Surrogate-model predictions

Task: estimate the ML-estimated r2SCAN+rVV10 result for the SiO2(110) (rutile type)/Cd(0001) interface (remark: this method failed a lab check: a work of adhesion's change between two substrates).
Answer: work of separation 0.55 J/m²